Machine-learning estimates, not calculations

[estimated HSE06] zinc-blende SiGe in F-43m, vacant Ge site immediately neighbouring the Al-on-Ge substitution, an ordered alloy (remark: shallow levels aren't counted): 0/-1 ionization level above the VBM = 0.23 eV
[ML-HSE06] monoclinic HfO2 in P21/c, Li on the Hf site next to a V_Hf vacancy (remark: shallow levels aren't counted): -1/-3 thermodynamic level (from VBM) = 1.92 eV
[surrogate HSE06] β-Ga2O3, P_Ga-V_O complex (remark: shallow levels aren't counted): transition level above valence band (+2/0) = 3.49 eV
[ML-predicted HSE06] quartz-type GeO2, Zn on Ge's site next to interstitial N (remark: shallow levels aren't counted): transition level for +3/+2 relative to the VBM = 0.08 eV
[estimated HSE06] monoclinic ZrO2, N_O-Sn_Zr pair (remark: shallow levels aren't counted): ε(+3/+2) referenced to the valence band edge = 1.7 eV
[surrogate HSE06] HfZrO4 in Pc, V_Hf vacancy beside the Hf vacancy, an ordered alloy (remark: shallow levels aren't counted): thermodynamic -1/-2 level above the valence band = 1.6 eV
[ML-HSE06] α-quartz SiO2, Al on Si's site next to interstitial Li (remark: shallow levels aren't counted): 0/-2 charge-state transition energy above the VBM = 7.54 eV
[ML-HSE06] diamond cubic Si in Fd-3m, complex of Bi replacing a Si atom and Mn in place of one Si atom (remark: shallow levels aren't counted): transition level above valence band (+1/0) = 0.57 eV
[surrogate HSE06] wurtzite GaN, C on Ga's site next to Zr on Ga's site (remark: shallow levels aren't counted): transition level above valence band (+2/+1) = 2.67 eV
[ML-HSE06] hexagonal La2O3, nearest-neighbor pair of substitutional zinc on the lanthanum sublattice and an I_O substitution (remark: shallow levels aren't counted): transition level above valence band (0/-2) = 4.66 eV
[estimated HSE06] 4H-SiC in P63mc, B substituting for Si paired with substitutional Sb on the C sublattice (remark: shallow levels aren't counted): (+1/0) level measured from the valence band maximum = 0.67 eV
[estimated HSE06] wurtzite AlN in P63mc, As_N-Lu_Al pair (remark: shallow levels aren't counted): ε(+3/+2) above the valence band maximum = 0.62 eV